Properties predicted by machine learning for possibly hypothetical materials (not calculations)

SnMnV4O12 [P-1], (001) surface; ML-r²SCAN+U; ionization energy: 5.85 eV
(100)-oriented TeO2 surface [No. 43]; ML-r2SCAN meta-GGA; ionization energy: 6.37 eV
(12-32)-oriented Rb6OBr4 surface [No. 167]; ML-r²SCAN+rVV10; ionization energy: 3.01 eV
(0001)-oriented TlScTe2 surface [No. 166]; ML-r²SCAN+rVV10; ionization energy: 3.54 eV
(011)-oriented HfSnO4 surface [No. 13]; ML-r2SCAN meta-GGA; ionization energy: 6.94 eV
(010)-oriented C30H24CdN4O8 surface [No. 2]; ML-r²SCAN+rVV10; ionization energy: 5.60 eV
(021)-oriented CsNa2AlO3 surface [No. 12]; ML-r2SCAN meta-GGA; ionization energy: 2.88 eV
(001)-oriented Mg3Ga2GeO8 surface [No. 10]; ML-r2SCAN meta-GGA; ionization energy: 7.24 eV
(312)-oriented Sr2TaN3 surface [No. 44]; ML-r2SCAN meta-GGA; ionization energy: 2.69 eV
(102)-oriented CdFe2GeAs4 surface [No. 121]; ML-r²SCAN+rVV10; ionization energy: 5.04 eV
(0001)-oriented Sb2PoSe2 surface [No. 166]; ML-r²SCAN+rVV10; ionization energy: 5.40 eV
(201)-oriented Ni3ZnO4 surface [No. 65]; ML-r2SCAN meta-GGA; ionization energy: 4.72 eV